* F-43m GaSb(110) on P42/mnm GeO2(100): ML-r²SCAN+rVV10 (remark: this method failed a lab check) W_sep 0.53 J/m^2
* Cm ScAl3N4(010) [wurtzite (11-20)] on P6/mmm LaZn5(0001): ML-r²SCAN+rVV10 (remark: this method failed a lab check) W_sep 1.89 J/m^2